Estimated by a model fitted to DFT

NbPd3(101) on Cu(111)
functional: ML-estimated r²SCAN+rVV10
work per unit area to separate the interface into two free surfaces: 3.6 J/m²

IrO2(100) on TiO2(110) [P42/mnm]
functional: ML-estimated r²SCAN+rVV10
remark: this method failed a lab check: work of separation
work per unit area to separate the interface into two free surfaces: 0.67 J/m²

YRh2(100) on TaN(10-11) [P-62m]
functional: ML-estimated r²SCAN+rVV10
work per unit area to separate the interface into two free surfaces: 3.33 J/m²

NiAs(10-10) on ScPt(110)
functional: ML-estimated r²SCAN+rVV10
work per unit area to separate the interface into two free surfaces: 2.07 J/m²

SrTl(110) on CoGe(110)
functional: ML-estimated r²SCAN+rVV10
work per unit area to separate the interface into two free surfaces: 1.95 J/m²

MoP(0001) on cubic C(111)
functional: ML-estimated r²SCAN+rVV10
remark: this method failed a lab check: work of separation
work per unit area to separate the interface into two free surfaces: 6.03 J/m²

Li(110) on KPrS2(0001)
functional: ML-estimated r²SCAN+rVV10
remark: this method failed a lab check: work of separation
work per unit area to separate the interface into two free surfaces: 0.35 J/m²

P63/mmc Er(10-10) on P6/mmm SrAg5(10-10)
functional: ML-estimated r²SCAN+rVV10
work per unit area to separate the interface into two free surfaces: 2.39 J/m²

NiSb(10-11) on Ga2Se3(010)
functional: ML-estimated r²SCAN+rVV10
remark: this method failed a lab check: work of separation
work per unit area to separate the interface into two free surfaces: 1.2 J/m²

Cu3Au(110) on MoSi2(101)
functional: ML-estimated r²SCAN+rVV10
work per unit area to separate the interface into two free surfaces: 3.08 J/m²

Pd(110) on CuInS2(110)
functional: ML-estimated r²SCAN+rVV10
remark: this method failed a lab check: work of separation
work per unit area to separate the interface into two free surfaces: 2.27 J/m²

TaN(10-10) [P-6m2] on SrSn2As2(0001)
functional: ML-estimated r²SCAN+rVV10
work per unit area to separate the interface into two free surfaces: 0.53 J/m²